Values estimated by a neural network for known or invented materials:

Task: estimate the ML-DFT-r2SCAN result for melt-quenched amorphous W59Bi14B27 (at.%) (remark: a learned potential made the glass; the modulus is about 15% above a fully relaxed glass's).
Answer: modulus of elasticity in tension 154 GPa